We used a machine-learned model to estimate what the named method would give for every value below; these are not calculations or measurements. Some random noise has been added.

Using ML-r2SCAN, we find that the relaxed separation work (lower of the values for leaving the impurity on the film or on the substrate) for Fe(110) in contact with NiGe(210) across an interface containing 1.1e15 atoms/cm² of carbon (remark: not checked against measurements) is 1.54 J m-2.
What does ML-r2SCAN give for the interfacial work of separation of Nb(110) on Ti2N(111) with 9.3e14 atoms/cm² of fluorine where the two meet (remark: not checked against measurements)? 0.4 J m-2.
With exchange and correlation described by ML-HSE06, the incremental interstitial binding energy for interstitial chlorine bound to the vacancy-centred Sn2V cluster in Si (remark: all defects neutral) is 3.32 eV.
Modelling TiN(001)/Ta3N5(110) with 6.2 atoms of oxygen per square nanometre between film and substrate (remark: not checked against measurements) with ML-r2SCAN, one finds that the relaxed interfacial work of separation is 0.9 J m-2.
ML-r2SCAN predicts the solute segregation energy (energy with the dopant at its preferred interface site less that with it in the semiconductor) for interstitial palladium at an interface site in the TiB2/Si(111) stack (remark: an idealized interface) to be about -1.4 eV.
Question: For the (Bi<sub>O</sub>–F<sub>i</sub>) defect complex in rock-salt MgO, what is the E<sub>bind</sub> (isolated defects minus complex) for neutral defects in ML-HSE06? Answer: 1.3 eV.
Note on In(101) deposited over hydrogen at an areal density of 10.6 nm^-2 on C-terminated WC(0001) (remark: this method has passed no lab check, and failed one on pairs that react): impurity-modified work of separation with ML-r2SCAN+rVV10 is 0.9 J m-2.
Our ML-HSE06 estimate of the binding energy (positive if they attract) (between neutral defects) for Pd on Ge's site next to interstitial W in zinc-blende SiGe (F-43m, an ordered alloy) is 1.8 eV.
Within ML-r2SCAN, the bulk-to-interface transfer energy (dopant energy at the best interface site minus that in the semiconductor) for interstitial sodium sitting between the a-HfTiO4 film and the Si(100) surface (remark: an idealized interface; a learned potential made the glass) comes to -3.5 eV.
What does ML-HSE06 give for the binding energy (positive if they attract) (between neutral defects) of a Br_O-Ga_Al pair in corundum (Al2O3)? 1.30 eV.
Evaluating the segregation energy (best interface site versus semiconductor bulk, negative values favour pile-up) for the beryllium-on-Si substitution in the interfacial region of WNi4/Si(100) (remark: an idealized interface) with ML-r2SCAN gives -1.7 eV.
The relaxed film-substrate work of separation that ML-r2SCAN assigns to Pt(001) on ZrSiO4(100) with 3.2 atoms of carbon per square nanometre where the two meet (remark: not checked against measurements) is about 0.6 J m-2.
Estimated pairing energy (energy cost of separating the pair) for neutral pair from neutral constituents for substitutional sulfur on the arsenic site adjacent to a fluorine interstitial in CuAu-type GaInAs2 (an ordered alloy) (ML-HSE06): about 1.7 eV.
The table lists the ML-HSE06 overall binding energy for a dopant-vacancy complex of composition C3SnV in diamond cubic Si (Fd-3m) (remark: all defects neutral) as 2.2 eV.
Q: What is the ML-HSE06 binding energy (positive if they attract) (between neutral defects) for Hf on Si's site next to interstitial Na in diamond cubic Si (Fd-3m)? A: about 1.1 eV.
For a substitutional S dopant complexed with a substitutional Bi dopant in Si (elemental silicon), ML-HSE06 gives the binding energy E<sub>b</sub> (neutral pair from neutral constituents, energy cost of separating the pair) as about 1.4 eV.
